Learned estimates of DFT results for materials that may not exist (not simulated directly).

Q: What does ML-DFT-r2SCAN give for orthorhombic BaY5Pd6 [Cmmm]?
A: The shear modulus G is 27.4 GPa.

Task: estimate the ML-DFT-r2SCAN result for monoclinic Ga2Cu5RuSO7 [P2_1/c].
Answer: shear modulus G 44.7 GPa

Task: estimate the ML-DFT-r2SCAN result for tetragonal Ba3FeWRuS9 [P4mm].
Answer: shear modulus G 21.2 GPa

Task: estimate the ML-DFT-PBEsol result for hexagonal Al2ZnP [P6_3/mmc].
Answer: shear modulus G 31.2 GPa